Values estimated by a neural network for possibly hypothetical materials

Calculations on CaMn2NiP4O15 (space group P2/c) with ML-r2SCAN+U+rVV10 yield a shear modulus of 46 GPa.
Calculations on MgSe (100) on top of RbF (100) with ML-r2SCAN+rVV10 with HSE06 band edges yield a valence band offset ΔEv (positive if lower in RbF) of 4.8 eV.
Calculations on the junction between Si and Si0.71875Ge0.21875Sn0.0625 (substrate: Si0.84375Ge0.15625(001)) with ML-HSE06 + SOC (remark: this method failed a lab check) yield a conduction band offset ΔEc (positive if lower in Si) of 0.1 eV.
Calculations on P-6m2 WC(10-10) on P63/mmc GaSe(0001) with ML-r2SCAN+rVV10 (remark: this method failed a lab check) yield a separation work of 0.3 J/m².
Calculations on MgLuMnN4 (space group P4122) with ML-r2SCAN+U (remark: without LO-TO splitting) yield a highest optical phonon frequency at Γ of 832 cm⁻¹.
With ML-r²SCAN, we obtain for NaUO2(AlO3) (space group R32) an average electron effective mass of 27 m0.
Calculations on VAlC2 (space group Pna21) with ML-r²SCAN yield an ε(0) of 20.
With an ML model of a dielectric-dependent hybrid + SOC, we obtain for β-AlIn0.25Ga0.75O3/β-Ga2O3 on β-In0.25Ga1.75O3(001) (remark: this method failed a lab check) a conduction band offset ΔEc (positive if lower in β-AlIn0.25Ga0.75O3) of -0.5 eV.